Estimates, from a fitted model

ML-estimated lattice parameter a [Angstrom]:
I4/mmm BaNdCoO₄ is 3.882
P4/mmm Ba₃Yb₂SO₅ is 4.445
I-43m Zn10.5237Rh0.1063Co2.34 is 9.10
Im-3m Nb₀.₄₆Zr₀.₅₄ is 3.582
P-43m TaCu3Lu4 is 4.345
P-3m1 V₁.₁₃P₀.₂Te₁.₈ is 7.77
R-3m Sc₂Si₄PtRh₆ is 7.64
Pm-3n PtTm₃ is 7.72
P6/mmm TaCu₂ is 4.488
P6/mmm Si₂Au is 4.232
R-3c Sr3PrScS6 is 11.06
ordered Ho₂Zn₀.₅Cd₀.₅ (F-43m) is 8.68
P4/mbm Sm₂₆In₉Au₈ is 9.66
Fm-3m Cs₂SiH₆ is 9.43
R-3c Mg0.5Cd0.5SiS3 is 7.73
Fm-3m Ca₃Pd is 8.56
elpasolite-type NaFeH₈N₂F₆ is 7.28
P4/nmm BiOBr₀.₇₄I₀.₂₆ is 3.974
I4/mmm Na₂Nd₁.₄₉K₀.₅₁Nb₃O₁₀ is 4.034
R-3m SnSb1.87Bi0.13Te4 is 4.287
I4/mmm RbPd₂As₂ is 4.391
R-3 Li₃Ca₀.₂Sr₀.₈MnN₃ is 6.165
I4₁/amd Dy₄Ge₂Se₃O₇ is 9.57
P4/nmm InClO is 3.904
P6₃/mmc Ta₁.₂₂Ti₁.₇₈Al₀.₈₁C₂ is 3.045
I4₁/amd GaVS₄ is 6.64
I4/mmm EuAl₃.₄₈Ga₀.₅₂ is 4.466
P-6 Sm₂Mg₃Ga₉P₇ is 6.91
I-42d V₂GaSbIr₂ is 6.071
I4/mmm GdIn₂Ir₂ is 4.872
I4/mmm Er₁₂Fe₂.₆₅In₂.₃₅ is 10.31
Fm-3m Ce₀.₉₃La₀.₀₇O₁.₉₇ is 5.656